Surrogate-model predictions (not first-principles results):

With ML-r2SCAN+rVV10, we obtain for F-43m BAs(111)B on top of P4mm BaTiO3(100), coincidence cell 2 (remark: this method failed a lab check) a work of separation of 1.70 J/m².
Calculations on P-3m1 CaO2H2(0001) on top of P-3m1 CaZn2As2(10-11) with ML-r2SCAN+rVV10 (remark: this method failed a lab check) yield a work of separation of 0.54 J/m².
With ML-r2SCAN+rVV10, we obtain for P6/mmm YB2(11-20) on top of P-3m1 Ho2O2Se(01-11) (remark: this method failed a lab check) a work of separation of 1.32 J/m².
With ML-r2SCAN+rVV10, we obtain for Fd-3m LiZn(100) on top of Pn-3m Ag2O(100) (remark: this method failed a lab check) a work of separation of 3.33 J/m².
With ML-r2SCAN+rVV10, we obtain for Pnma PdSi(101) on top of P-3m1 ZrSe2(0001) (remark: this method failed a lab check) a work of separation of 0.75 J/m².
Calculations on Pm-3m RuAl(110) on P4/mmm CoPt(101) with ML-r2SCAN+rVV10 (remark: this method failed a lab check) yield a work of separation of 4.57 J/m².
With ML-r2SCAN+rVV10, we obtain for P63/mmc MoS2(0001) on top of P63/mmc NbSe2(0001) (remark: this method failed a lab check) a work of separation of 0.30 J/m².
Calculations on Pm-3m BaMoO3(110) on C2221 Y3TaO7(100) with ML-r2SCAN+rVV10 (remark: this method failed a lab check) yield a work of separation of 1.56 J/m².
With ML-r2SCAN+rVV10, we obtain for F-43m ZnTe(110) on top of Fm-3m AgCl(110), coincidence cell 2 (remark: this method failed a lab check) a work of separation of 0.76 J/m².
With ML-r2SCAN+rVV10, we obtain for Pca21 HfO2(210) on top of I-42d CuBSe2(110) (remark: this method failed a lab check) a work of separation of 1.12 J/m².
Calculations on P4/nmm BaHI(001) on top of P21/c La2Si2O7(011) with ML-r2SCAN+rVV10 (remark: this method failed a lab check) yield a work of separation of 0.29 J/m².
Calculations on Pnnm FeSe2(101) on top of Pnma TiSi(001) with ML-r2SCAN+rVV10 (remark: this method failed a lab check) yield a work of separation of 1.79 J/m².
Calculations on P63/mmc Na3Sb(10-10) on top of F-43m InAs(110) with ML-r2SCAN+rVV10 (remark: this method failed a lab check) yield a work of separation of 0.56 J/m².
Calculations on Pm-3m LaPd3(110) on Fm-3m CaO(100) with ML-r2SCAN+rVV10 (remark: this method failed a lab check) yield a work of separation of 1.25 J/m².
With ML-r2SCAN+rVV10, we obtain for F-43m ZnSe(110) on top of Fd-3m LaNi2(100) (remark: this method failed a lab check) a work of separation of 1.80 J/m².
Calculations on P4/mmm SrNb4O6(001) on top of I-42d AgInTe2(110), coincidence cell 2 with ML-r2SCAN+rVV10 (remark: this method failed a lab check) yield a work of separation of 0.81 J/m².
With ML-r2SCAN+rVV10, we obtain for Fm-3m Ag(111) on P63/m Nb3S4(10-10) (remark: this method failed a lab check) a work of separation of 1.32 J/m².
With ML-r2SCAN+rVV10, we obtain for Fm-3m TaC(100) on top of R3m MoSe2(0001) (remark: this method failed a lab check) a work of separation of 0.71 J/m².
Calculations on P63/mmc V2AlC(0001) on top of Fd-3m Si(110) with ML-r2SCAN+rVV10 (remark: this method failed a lab check) yield a work of separation of 4.22 J/m².
Calculations on R-3m SrSn2As2(0001) on top of Pm-3m Ca3PN(110) with ML-r2SCAN+rVV10 (remark: this method failed a lab check) yield a work of separation of 0.67 J/m².
Calculations on P6/mmm AlB2(10-12) on F-43m ZnTe(100) with ML-r2SCAN+rVV10 (remark: this method failed a lab check) yield a work of separation of 0.96 J/m².
Calculations on Fddd TiGe2(111) on top of Fm-3m LaS(100) with ML-r2SCAN+rVV10 (remark: this method failed a lab check) yield a work of separation of 1.42 J/m².
Calculations on P212121 As2O5(101) on top of R-3m RbHoSe2(0001) with ML-r2SCAN+rVV10 (remark: this method failed a lab check) yield a work of separation of 0.92 J/m².
Calculations on Fm-3m ZrN(100) on top of Cmc21 Gd3GaO6(110) with ML-r2SCAN+rVV10 (remark: this method failed a lab check) yield a work of separation of 1.29 J/m².